Surrogate-model predictions

Within ML-estimated r2SCAN+rVV10, SrSn (010) (Cmcm) deposited on Ti3SiC2 (0001) (P6_3/mmc) is found to have a work of separation of 1.79 J/m².